Predictions of a model fitted to DFT for known or invented materials (not simulated directly).

When Mn$_{2}$ZrO$_{4}$ (manganese zirconium oxide) (space group F$\bar{4}$3m, No. 216) is calculated with ML-r²SCAN+U, the highest zone-centre LO frequency is 676 cm-1. When SrHgOS (space group C2/c) is calculated with ML-r²SCAN, the highest zone-centre LO frequency is 629 cm-1. When Cs2CoI4 (space group P21/m) is calculated with ML-r²SCAN+U+rVV10, the highest zone-centre LO frequency is 219 cm-1. We ran ML-r²SCAN+U on CaMn$_{3}$Zn$_{4}$H$_{4}$C$_{3}$N$_{9}$ (space group P$\bar{1}$, No. 2) and found that its highest zone-centre LO frequency is 3164 cm-1.